Estimates for ideal, clean interfaces

{"compound": "WSi-terminated W5Si3(110)/Al(001) interface", "method": "ML-r2SCAN+rVV10", "remark": "this method has passed no lab check, and failed one on pairs that react", "W_sep [J m⁻²]": 3.68}
{"compound": "Pd3Sn(100)/LaCu2(10-11) junction", "method": "ML-r2SCAN+rVV10", "W_sep [J m⁻²]": 3.31}
{"compound": "Cr(110) on W-ended W2B(001) (CuAl2 structure)", "method": "ML-r2SCAN+rVV10", "remark": "this method has passed no lab check, and failed one on pairs that react", "W_sep [J m⁻²]": 5.58}
{"compound": "P63/mmc Ti3AlC2(0001) on Pm-3m YbPd(111)", "method": "ML-r2SCAN+rVV10", "W_sep [J m⁻²]": 3.43}